C24 Mn1 N7 Zr32 [Pmmm, no. 47] by ML-r²SCAN => ΔH_f -1.2 eV/atom
film of orthorhombic CaTi₂O₄(001) on orthorhombic GeAsSe(001) by ML-r2SCAN+rVV10 (remark: this method failed a lab check) => interfacial work of separation 1.1 J/m²